ML-r2SCAN predicts that a-Al₂O₃ with a HfRu overlayer (remark: a learned potential made the glass; this method failed a lab check) has an effective work function of 3.8 eV.
ML-r2SCAN+rVV10 with HSE06 band edges gives a MAX-phase Ti₂AlN(0001) contact to tetragonal TlAlF₄(001) (remark: this method failed a lab check) a φBn of 2.2 eV.
ML-HSE06 predicts that a-Ge₀.₁₄As₀.₀₆S₀.₈ (remark: a learned potential made the glass) has a predicted bandgap without tail states of 3.1 eV.
ML-r2SCAN predicts that Pt₃Ag₃Cu₂Co (P6̄m2) has a mean linear CTE at 300 K of 14 ×10⁻⁶ K⁻¹.